Surrogate-model predictions

crystal & functional & remark & work of separation [J/m²] \\
\hline
cubic zirconium nitride (100)/cubic bismuth iridate (100) & estimated r²SCAN+rVV10 & - & 2.81 \\
hexagonal scandium diboride (11-20)/orthorhombic palladium monosilicide (011) & estimated r²SCAN+rVV10 & - & 4.06 \\
hexagonal Pm(0001)/hexagonal potassium phosphide (10-10) & estimated r²SCAN+rVV10 & this method failed a lab check: work of separation & 0.66 \\
cubic molybdenum(110)/hexagonal tantalum disilicide (0001) & estimated r²SCAN+rVV10 & - & 4.92 \\
cubic silver oxide (110)/orthorhombic Ag2BaSnS4(001) & estimated r²SCAN+rVV10 & - & 1 \\
Pm-3m TbMg(110) on I4/mmm Gd2BiO2(001) & estimated r²SCAN+rVV10 & - & 2.02 \\
cubic vanadium nitride (100)/cubic LaMg(100) & estimated r²SCAN+rVV10 & - & 1.99 \\
hexagonal lanthanum(0001)/rhombohedral RbNdSe2(0001) & estimated r²SCAN+rVV10 & this method failed a lab check: work of separation & 0.34 \\
Pm-3m BaSnO3(100) on Pnma LaYO3(100) & estimated r²SCAN+rVV10 & - & 1.7 \\
Pnma NiGe(001) on Pnma MoGe2(101) & estimated r²SCAN+rVV10 & - & 3.25 \\
cubic cobalt(111)/tetragonal calcium hydride iodide (001) & estimated r²SCAN+rVV10 & this method failed a lab check: work of separation & 0.33 \\
tetragonal gold(I) bromide (001)/trigonal barium magnesium niobate (01-11) & estimated r²SCAN+rVV10 & - & 0.45 \\